I4/m Ba2CaWO6(001) on R-3m RbDyO2(10-14) by ML-r2SCAN+rVV10 with HSE06 band edges (remark: 4f levels left out) -> ΔE<sub>v</sub> (Ba<sub>2</sub>CaWO<sub>6</sub> relative to RbDyO<sub>2</sub>) -0.25 eV
ε-GaSe(0001) on top of orthorhombic SiS<sub>2</sub>(010) by ML-r2SCAN+rVV10 with HSE06 band edges -> ΔE<sub>v</sub> (GaSe relative to SiS<sub>2</sub>) 1.50 eV
cubic AlAs(100) on top of orthorhombic Rb<sub>2</sub>PtS<sub>2</sub>(001) by ML-r2SCAN+rVV10 with HSE06 band edges -> ΔE<sub>v</sub> (AlAs relative to Rb<sub>2</sub>PtS<sub>2</sub>) -0.78 eV
P-6m2 GaSe(0001) on F-43m AlAs(111)A by ML-r2SCAN+rVV10 with HSE06 band edges -> ΔE<sub>v</sub> (GaSe relative to AlAs) -0.85 eV